ML estimates for possibly hypothetical materials:

Calculations on the yttrium iron silicide Y₃Fe₇Si₂ (space group R3̄m, #166) with ML-r²SCAN yield a plasma frequency of 1.9 eV.
With ML-r2SCAN, quasi-harmonic to first order, we obtain for Cu₃In intermetallic (space group I4/mmm, #139) a mean linear thermal expansion at 300 K by r2SCAN of 19 10⁻⁶/K.